| Crystal | Space group | System | Theory | Remark | Result |
|---|---|---|---|---|---|
| Gd contact to AlN(000-1) | - | - | ML-r²SCAN with HSE06 band edges | this method failed a lab check; 4f levels left out | electron barrier 2.09 eV |
| CuAu(101) on ZrTe₂(0001) | - | - | ML-r²SCAN+rVV10 | this method failed a lab check | work of separation 0.87 J/m² |
| film of RuW on a-SiO₂ | - | - | ML-r²SCAN | a learned potential made the glass; this method failed a lab check | effective work function 4.19 eV |
| Li₄CuP₂Au | F-43m | - | ML-r²SCAN+rVV10 | - | mean lattice thermal conductivity with one isotope of each element at 300 K by the Boltzmann equation in r2SCAN 1.52 W/(m K) |
| a-ITO (Sn:In = 66:34) | - | - | ML-r²SCAN+rVV10 | a learned potential made the glass | density 6.69 g/cm³ |
| NaBi₂IBr₄Cl₄ | Pc | - | ML-r²SCAN+rVV10 | - | predicted band gap 2.02 eV |
| Lu₂₀In₆Se₃S₂F₉ (312) | I4/mmm | - | ML-r²SCAN | - | work function 3.24 eV |
| Na₂AgGdBr₆ | P2/m | - | ML-HSE | - | predicted band gap 4.22 eV |
| amorphous arsenic-antimony-selenium (24 at.% As, 10 at.% Sb and 66 at.% Se) | - | - | an ML model of a learned potential | - | density 4.50 g/cm³ |
| Ba2GdTaO6 | P21/c | (111) surface, from the bulk band edges | ML-r²SCAN | - | ionization potential 5.95 eV |
| Ca₃Se₂S (103) | Immm | from the bulk band edges | ML-HSE | - | ionization potential 5.21 eV |
| NaTaO₃ | P-31c | - | ML-r²SCANh | without LO-TO splitting | highest zone-center phonon frequency 854 cm⁻¹ |
| Sr8Nb7O24 | P3m1 | neutral O vacancy, O-rich | ML-r²SCAN | - | formation energy 5.82 eV |
| Ca₂Pt₃Ge₂ | Pmma | - | ML-r²SCAN | - | bulk modulus 103 GPa |
| YN | Pmn2₁ | - | ML-r²SCAN | - | electronic permittivity 6.48 |
| Bi(0001) on ZrO2(001) (tetragonal zirconia structure) | - | - | ML-r²SCAN+rVV10 | this method failed a lab check | work of separation 0.35 J/m² |